{"compound": "rhombohedral WS2", "space_group": "R3m", "system": "Nb-on-W substitution", "method": "ML-hybrid DFT (HSE06)", "remark": "further charges may be stable", "transition level above valence band (0/-1) [eV]": 0.1}
{"compound": "orthorhombic C2N2Se", "space_group": "Cmce", "system": "Al-on-C substitution", "method": "ML-hybrid DFT (HSE06)", "remark": "further charges may be stable", "transition level above valence band (0/-1) [eV]": 1.9}
{"compound": "monoclinic SnSe2O6", "space_group": "P21/c", "system": "In-on-Sn substitution", "method": "ML-DD-RSH-CAM", "remark": "further charges may be stable", "transition level above valence band (0/-1) [eV]": 1.8}
{"compound": "CsK2Ho(PO4)2", "space_group": "P-3m1", "system": "Cl on O's site", "method": "ML-DD-RSH-CAM", "remark": "further charges may be stable; 4f levels left out", "transition level above valence band (0/-1) [eV]": 6.4}
{"compound": "hexagonal BN", "space_group": "P63/mmc", "system": "Be-on-B substitution", "method": "ML-PBE0", "remark": "further charges may be stable", "transition level above valence band (0/-1) [eV]": 1.2}
{"compound": "orthorhombic Te2SeO7", "space_group": "Pmn21", "system": "C-on-O substitution", "method": "ML-hybrid DFT (HSE06)", "remark": "further charges may be stable", "transition level above valence band (0/-1) [eV]": 2.5}
{"compound": "orthorhombic SrSO4", "space_group": "Pnma", "system": "Pt-on-O substitution", "method": "ML-DD-RSH-CAM", "remark": "further charges may be stable", "transition level above valence band (0/-1) [eV]": 6.5}
{"compound": "triclinic Cu3Tb7Te12", "space_group": "P1", "system": "Te-on-Tb antisite", "method": "ML-r2SCAN+rVV10 with HSE06 band edges", "remark": "further charges may be stable; 4f levels left out", "transition level above valence band (0/-1) [eV]": 0.5}
{"compound": "rhombohedral ULi12N6", "space_group": "R-3", "system": "Li-on-U antisite", "method": "ML-hybrid DFT (HSE06)", "remark": "further charges may be stable", "transition level above valence band (0/-1) [eV]": 1.1}
{"compound": "trigonal SnAlSe3", "space_group": "P-31m", "system": "P-on-Se substitution", "method": "ML-hybrid DFT (HSE06)", "remark": "further charges may be stable", "transition level above valence band (0/-1) [eV]": 0.6}
{"compound": "monoclinic Si3S4", "space_group": "P21/c", "system": "S vacancy", "method": "ML-DD-RSH-CAM", "remark": "further charges may be stable", "transition level above valence band (0/-1) [eV]": 2.7}
{"compound": "monoclinic RaCaC2O6", "space_group": "P21", "system": "Tb-on-Ra substitution", "method": "ML-r2SCAN with HSE06 band edges", "remark": "further charges may be stable; 4f levels left out", "transition level above valence band (0/-1) [eV]": 5.0}
{"compound": "Ag2MgGeS4", "space_group": "I-4", "system": "Mg on Ge's site", "method": "ML-hybrid DFT (HSE06)", "remark": "further charges may be stable", "transition level above valence band (0/-1) [eV]": 0.6}
{"compound": "Ta2Pd3Se8", "space_group": "Pbam", "system": "interstitial H", "method": "ML-DD-RSH-CAM", "remark": "further charges may be stable", "transition level above valence band (0/-1) [eV]": 1.1}
{"compound": "triclinic RaGeO3", "space_group": "P-1", "system": "Ta-on-Ra substitution", "method": "ML-r2SCAN with HSE06 band edges", "remark": "further charges may be stable", "transition level above valence band (0/-1) [eV]": 4.2}
{"compound": "pyrochlore In2Ge2O7", "system": "Al-on-Ge substitution", "method": "ML-r2SCAN with HSE06 band edges", "remark": "further charges may be stable", "transition level above valence band (0/-1) [eV]": 0.9}
{"compound": "Ca2BiPO6", "space_group": "Cmc21", "system": "Bi on Ca's site", "method": "ML-hybrid DFT (HSE06)", "remark": "further charges may be stable", "transition level above valence band (0/-1) [eV]": 3.8}
{"compound": "hexagonal AlTe", "space_group": "P63/mmc", "system": "Al vacancy", "method": "ML-r2SCAN+rVV10 with HSE06 band edges", "remark": "further charges may be stable", "transition level above valence band (0/-1) [eV]": 0.2}
{"compound": "orthorhombic P2O5", "space_group": "Pnma", "system": "native O interstitial", "method": "ML-r2SCAN+rVV10 with HSE06 band edges", "remark": "further charges may be stable", "transition level above valence band (0/-1) [eV]": 3.1}
{"compound": "Sr5As2S2", "space_group": "Pmc21", "system": "As vacancy", "method": "ML-hybrid DFT (HSE06)", "remark": "further charges may be stable", "transition level above valence band (0/-1) [eV]": 2.1}
{"compound": "tetragonal Y2Ge2O5S2", "space_group": "I4/mmm", "system": "Ca-on-Y substitution", "method": "ML-hybrid DFT (HSE06)", "remark": "further charges may be stable", "transition level above valence band (0/-1) [eV]": 0.2}
{"compound": "hexagonal BeTe", "space_group": "P63mc", "system": "Be vacancy", "method": "ML-r2SCAN with HSE06 band edges", "remark": "further charges may be stable", "transition level above valence band (0/-1) [eV]": 0.2}
{"compound": "rhombohedral RhFrF6", "space_group": "R-3", "system": "Fr-on-F antisite", "method": "ML-DD-RSH-CAM", "remark": "further charges may be stable", "transition level above valence band (0/-1) [eV]": 4.6}
{"compound": "monoclinic TaYO4", "space_group": "P2/c", "system": "Sn-on-Ta substitution", "method": "ML-hybrid DFT (HSE06)", "remark": "further charges may be stable", "transition level above valence band (0/-1) [eV]": 0.8}
{"compound": "orthorhombic AlNa3S3", "space_group": "Pnma", "system": "Cl-on-S substitution", "method": "ML-hybrid DFT (HSE06)", "remark": "further charges may be stable", "transition level above valence band (0/-1) [eV]": 3.6}
{"compound": "cubic NbTmBa2O6", "space_group": "Fm-3m", "system": "Zr-on-Tm substitution", "method": "ML-r2SCAN with HSE06 band edges", "remark": "further charges may be stable; 4f levels left out", "transition level above valence band (0/-1) [eV]": 4.4}
{"compound": "orthorhombic BeSiN2", "space_group": "Pna21", "system": "Li-on-Be substitution", "method": "ML-hybrid DFT (HSE06)", "remark": "further charges may be stable", "transition level above valence band (0/-1) [eV]": 0.7}
{"compound": "tetragonal SnBeAg2S4", "space_group": "I-4", "system": "N-on-S substitution", "method": "ML-DD-RSH-CAM", "remark": "further charges may be stable", "transition level above valence band (0/-1) [eV]": 1.0}
{"compound": "rhombohedral SrHf4P6O24", "space_group": "R-3", "system": "Hf-on-Sr antisite", "method": "ML-r2SCAN with HSE06 band edges", "remark": "further charges may be stable", "transition level above valence band (0/-1) [eV]": 6.3}
{"compound": "monoclinic Zn2HgSe3", "space_group": "Cc", "system": "Fe-on-Zn substitution", "method": "ML-hybrid DFT (HSE06)", "remark": "further charges may be stable", "transition level above valence band (0/-1) [eV]": 1.8}
{"compound": "tetragonal InNaGeSe4", "space_group": "I-4", "system": "Fe-on-Ge substitution", "method": "ML-r2SCAN+rVV10 with HSE06 band edges", "remark": "further charges may be stable", "transition level above valence band (0/-1) [eV]": 1.0}
{"compound": "orthorhombic ZnCu2GeS4", "space_group": "Pmn21", "system": "Na-on-Zn substitution", "method": "ML-hybrid DFT (HSE06)", "remark": "further charges may be stable", "transition level above valence band (0/-1) [eV]": 0.1}